Estimated by a model fitted to DFT

With surrogate r²SCAN+rVV10, we obtain for hexagonal Nb2AlC(0001) deposited on tetragonal MgSiAs2(100) (remark: this method failed a lab check: work of separation) a work of separation of 3.42 J/m².
Calculations on cubic Na2S(110) deposited on orthorhombic BaZnOS(110) with surrogate r²SCAN+rVV10 yield a work of separation of 0.99 J/m².
With surrogate r²SCAN+rVV10, we obtain for hexagonal Ti2InN(0001) deposited on tetragonal Nb4N5(100) a work of separation of 4.25 J/m².
Calculations on tetragonal FePt(001) deposited on hexagonal PtSn(10-10) with surrogate r²SCAN+rVV10 yield a work of separation of 2.76 J/m².